{"compound": "melt-quenched amorphous GeAsTeSe (atomic ratio Ge:As:Te:Se = 16:24:29:31)", "method": "ML-r²SCAN+rVV10", "remark": "a learned potential made the glass", "density [g/cm^3]": 4.80}
{"compound": "amorphous As64Se24Te12", "method": "ML-r²SCAN+rVV10", "remark": "a learned potential made the glass", "density [g/cm^3]": 4.77}
{"compound": "a-FeTiB (atomic ratio Fe:Ti:B = 82:5:13)", "method": "ML-DFT-r2SCAN", "remark": "a learned potential made the glass", "density [g/cm^3]": 7.29}
{"compound": "melt-quenched amorphous Al15.1Si12.2Zr8.6O64.2", "method": "ML-r²SCAN+rVV10", "remark": "a learned potential made the glass", "density [g/cm^3]": 3.41}